# Output of a DFT surrogate for materials that may not exist (not simulated directly)

Compound & Functional & Remark & Result \\
\hline
NaNbO3/CaZrO3 on K0.5Ag0.5TaO3(001) & an ML model of a dielectric-dependent hybrid with spin–orbit coupling & this method failed a lab check & conduction band offset ΔEc (positive if lower in NaNbO₃) 2.49 eV \\
junction between Sr₀.₅Ca₀.₅Zr₀.₇₅Sn₀.₂₅O₃ and KTa₀.₅Nb₀.₅O₃ on LaAlO₃(001) & an ML model of a dielectric-dependent hybrid with spin–orbit coupling & this method failed a lab check & conduction band offset ΔEc (positive if lower in Sr₀.₅Ca₀.₅Zr₀.₇₅Sn₀.₂₅O₃) -2.73 eV \\
CaHfO3/La0.5Bi0.5GaO3 on SrTiO3(001) & an ML model of a dielectric-dependent hybrid with spin–orbit coupling & this method failed a lab check & conduction band offset ΔEc (positive if lower in CaHfO₃) -1.60 eV \\
junction between β-(Al₀.₇₅In₀.₂₅)₂O₃ and β-Al₀.₅In₀.₅GaO₃ on β-AlIn₀.₂₅Ga₀.₇₅O₃(001) & an ML model of a dielectric-dependent hybrid with spin–orbit coupling & this method failed a lab check & conduction band offset ΔEc (positive if lower in β-Al₁.₅In₀.₅O₃) -0.84 eV \\
junction between β-(Al₀.₂₅Ga₀.₇₅)₂O₃ and β-(In₀.₂₅Ga₀.₇₅)₂O₃ on β-Al₀.₂₅In₀.₂₅Ga₁.₅O₃(010) & an ML model of a dielectric-dependent hybrid with spin–orbit coupling & this method failed a lab check & conduction band offset ΔEc (positive if lower in β-Al₀.₅Ga₁.₅O₃) -0.89 eV \\
NaNbO3/BiAl0.25Sc0.75O3 on Ba0.5Ca0.5Hf0.75Ge0.25O3(001) & an ML model of a dielectric-dependent hybrid with spin–orbit coupling & this method failed a lab check & conduction band offset ΔEc (positive if lower in NaNbO₃) 0.87 eV \\
junction between BiScO₃ and BiAl₀.₅Lu₀.₅O₃ on BaSn₀.₅Ge₀.₅O₃(001) & an ML model of a dielectric-dependent hybrid with spin–orbit coupling & this method failed a lab check & conduction band offset ΔEc (positive if lower in BiScO₃) -0.19 eV \\
junction between PbZr₀.₂₅Ge₀.₇₅O₃ and BaZr₀.₅Ti₀.₅O₃ on Ba₀.₅Sr₀.₅TiO₃(001) & an ML model of a dielectric-dependent hybrid with spin–orbit coupling & this method failed a lab check & conduction band offset ΔEc (positive if lower in PbZr₀.₂₅Ge₀.₇₅O₃) 0.19 eV \\
junction between β-AlGaS₃ and β-Ga₂O₃ on β-Ga₂O₃(010) & an ML model of a dielectric-dependent hybrid with spin–orbit coupling & this method failed a lab check & conduction band offset ΔEc (positive if lower in β-AlGaS₃) -0.61 eV \\
junction between β-AlGaO₃ and β-AlIn₀.₂₅Ga₀.₇₅O₃ on β-Ga₂O₃(010) & an ML model of a dielectric-dependent hybrid with spin–orbit coupling & this method failed a lab check & conduction band offset ΔEc (positive if lower in β-AlGaO₃) -0.47 eV \\
Ba0.5Pb0.5Hf0.75Ge0.25O3/Ba0.5Ca0.5SnO3 on SrZrO3(001) & an ML model of a dielectric-dependent hybrid with spin–orbit coupling & this method failed a lab check & conduction band offset ΔEc (positive if lower in Ba₀.₅Pb₀.₅Hf₀.₇₅Ge₀.₂₅O₃) -1.69 eV \\
junction between SrTiO₃ and SrSnO₃ on BaZr₀.₅Ti₀.₅O₃(001) & an ML model of a dielectric-dependent hybrid with spin–orbit coupling & this method failed a lab check & conduction band offset ΔEc (positive if lower in SrTiO₃) -0.13 eV \\
junction between Sr₀.₅Ca₀.₅SnO₃ and NaNbO₃ on SrZr₀.₇₅Sn₀.₂₅O₃(001) & an ML model of a dielectric-dependent hybrid with spin–orbit coupling & this method failed a lab check & conduction band offset ΔEc (positive if lower in Sr₀.₅Ca₀.₅SnO₃) -0.48 eV \\
β-AlIn0.25Ga0.75O3/β-Ga2O3 on β-Al1.5Ga0.5O3(001) & an ML model of a dielectric-dependent hybrid with spin–orbit coupling & this method failed a lab check & conduction band offset ΔEc (positive if lower in β-AlIn₀.₂₅Ga₀.₇₅O₃) -0.53 eV \\
junction between Sr₀.₅Pb₀.₅TiO₃ and NaTaO₃ on SrTiO₃(001) & an ML model of a dielectric-dependent hybrid with spin–orbit coupling & this method failed a lab check & conduction band offset ΔEc (positive if lower in Sr₀.₅Pb₀.₅TiO₃) 0.42 eV \\
junction between Ba₀.₅Pb₀.₅HfO₃ and Sr₀.₅Pb₀.₅HfO₃ on Ba₀.₅Pb₀.₅Hf₀.₅Ti₀.₅O₃(001) & an ML model of a dielectric-dependent hybrid with spin–orbit coupling & this method failed a lab check & conduction band offset ΔEc (positive if lower in Ba₀.₅Pb₀.₅HfO₃) 0.28 eV \\